Machine-learning estimates, not calculations

Q: What does ML-estimated r2SCAN+rVV10 give for Fm-3m ScSe(100) on Cmcm ZrTe5(010)?
A: The work per unit area to separate the interface into two free surfaces is 0.61 J/m2.

Q: What does ML-estimated r2SCAN+rVV10 give for LaRh2 (100) [Fd-3m] on a LaMg (110) [Pm-3m] substrate?
A: The work per unit area to separate the interface into two free surfaces is 2.84 J/m2.